The (01-12) surface of CrAgF6 (R-3) (from the bulk band edges) was studied in ML-DFT-HSE06, where its IP equals 9.55 eV.

The (10-12) surface of CdZn3Sr2As4 (P-3m1) (from the bulk band edges) was studied in ML-DFT-HSE06, where its IP equals 3.94 eV.

The (11-20) surface of LiAl2Cu4Bi2SbS10 (R3m) (from the bulk band edges) was studied in ML-DFT-r2SCAN, where its IP equals 5.07 eV.

The (02-21) surface of Sr3Sc10GeO20 (R3) (from the bulk band edges) was studied in ML-DFT-HSE06, where its IP equals 6.54 eV.

The (10-1) surface of BeLi2O2 (P2) (from the bulk band edges) was studied in ML-DFT-r2SCAN, where its IP equals 5.29 eV.

Within ML-DFT-HSE06, the (010) surface of AlZnLiS3 (Cm) (from the bulk band edges) is found to have an IP of 6.86 eV.

Within ML-DFT-r2SCAN, the (001) surface of iron diselenide (FeSe2) (Pnnm) (from the bulk band edges) is found to have an IP of 4.95 eV.

Within ML-DFT-r2SCAN, the (110) surface of iridium tetrafluoride (IrF4) (Fdd2) (from the bulk band edges) is found to have an IP of 7.90 eV.

The (311) surface of delta-ammonium bromide (from the bulk band edges) was studied in ML-DFT-HSE06, where its IP equals 7.25 eV.

Within ML-DFT-r2SCAN, the (100) surface of Bi4As2Se3 (C2) (from the bulk band edges) is found to have an IP of 4.85 eV.

Within ML-DFT-HSE06, the (110) surface of AgZn7In16O32 (P-43m) (from the bulk band edges) is found to have an IP of 6.64 eV.

The (110) surface of YAgSe2 (P-421m) (from the bulk band edges) was studied in ML-DFT-HSE06, where its IP equals 5.65 eV.

Within ML-DFT-r2SCAN, the (101) surface of Ag5(PO4)Te (P4/nmm) (from the bulk band edges) is found to have an IP of 5.38 eV.

The (10-1) surface of Ba2SiTe2S2 (P21/m) (from the bulk band edges) was studied in ML-r²SCAN+rVV10, where its IP equals 4.16 eV.

The (110) surface of Cr2ZrO8 (Pmn21) (from the bulk band edges) was studied in ML-DFT-r2SCAN, where its IP equals 9.47 eV.

The (103) surface of PuBaCs12HI14F (P4/nmm) (from the bulk band edges) was studied in ML-DFT-HSE06, where its IP equals 3.78 eV.